## SrAg₂CaV₂O₈ (P3̄, trigonal), (0001) slab, from the bulk band edges
ML-DFT (r2SCAN) results
valence band maximum below the vacuum level: 5.59 eV